Estimated by a model fitted to DFT

[ML-estimated r2SCAN+rVV10] CoAl(110)/Ta2O5(100) (remark: this method failed a lab check: a work of adhesion's change between two substrates): work of separation W_sep = 1.24 J/m²
[ML-estimated r2SCAN+rVV10] P42/mnm MoO2(001) on P42/mnm TaO2(100): work of separation W_sep = 1.38 J/m²
[ML-estimated r2SCAN+rVV10] MoP(0001) (P-6m2) on Mg2PN3(100) (Cmc21) (remark: this method failed a lab check: work of separation): work of separation W_sep = 1.97 J/m²
[ML-estimated r2SCAN+rVV10] Pd4S(100) (P-421c) on TaNi3(100) (Pmmn): work of separation W_sep = 4.17 J/m²
[ML-estimated r2SCAN+rVV10] P6/mmm CoSn(10-10) on R32 Ni3Se2(10-11): work of separation W_sep = 1.85 J/m²
[ML-estimated r2SCAN+rVV10] P-3m1 Er2O2Se(0001) on Fd-3m Si(111): work of separation W_sep = 1.96 J/m²
[ML-estimated r2SCAN+rVV10] P4/mmm TiAl(001) on Immm V3B4(001): work of separation W_sep = 4.82 J/m²
[ML-estimated r2SCAN+rVV10] Ni2B(110) (I4/mcm) on Ca2GeO4(101) (Pnma) (remark: this method failed a lab check: work of separation): work of separation W_sep = 1.22 J/m²
[ML-estimated r2SCAN+rVV10] Ti3InN(100) (Pm-3m) on Zr3Al3C5(0001) (P63/mmc): work of separation W_sep = 3.02 J/m²
[ML-estimated r2SCAN+rVV10] Pd2B(101) (Pnnm) on FeNi3(110) (Pm-3m): work of separation W_sep = 3.7 J/m²
[ML-estimated r2SCAN+rVV10] TiS3(001) (P21/m) on NaInSe2(10-14) (R-3m): work of separation W_sep = 0.29 J/m²
[ML-estimated r2SCAN+rVV10] CoB(110) (Pnma) on CdS(100) (F-43m) (remark: this method failed a lab check: work of separation): work of separation W_sep = 2.14 J/m²